A fitted model's guesses

* Co dissolved in Pd at 700 K: ML-r²SCAN free energy of solute segregation to grain boundaries -0.2 eV
* SrTiO3(100) (Pm-3m)/CaCO3(0001) (R-3c): ML-r2SCAN+rVV10 (remark: this method failed a lab check) work of separation 1.1 J/m^2
* MoAlSi (space group P3212): ML-r²SCAN ω_p 2.9 eV
* NiSi(011) (Pnma)/InP(110) (F-43m): ML-r2SCAN+rVV10 (remark: this method failed a lab check) work of separation 1.5 J/m^2
* EuIn3Zn (001) surface (space group I4mm): ML-r²SCAN surface energy per unit area 0.8 J/m^2
* Ba3MgO6Si (space group R-3): ML-r²SCAN (remark: without LO-TO splitting) maximum zone-center phonon frequency (no LO-TO splitting) 692 cm⁻¹
* α-W, isolated Fe impurity: ML-r²SCAN heat of solution with respect to the pure elemental solute 1.0 eV
* NbAs(001) (I4_1md)/CuS(0001) (P6_3/mmc): ML-r2SCAN+rVV10 (remark: this method failed a lab check) work of separation 3.7 J/m^2
* B2O45Rh21Y7 (space group P-1): ML-r²SCAN electronic contribution to the dielectric constant from r2SCAN 8.0
* Hf7N5ThY14Zr19 (space group P-3m1): ML-r²SCAN bulk modulus B_0 81 GPa
* In0.6875Al0.3125As0.625P0.375/In0.5Al0.0625Ga0.4375As heterostructure, (001) orientation, at the in-plane lattice constant of InP: ML-HSE06 with spin–orbit coupling (remark: this method failed a lab check) CBM of In0.5Al0.0625Ga0.4375As relative to In0.6875Al0.3125As0.625P0.375 -0.4 eV
* C4Mg3O12Sr (space group R32): ML-r²SCAN enthalpy of formation -2.3 eV/atom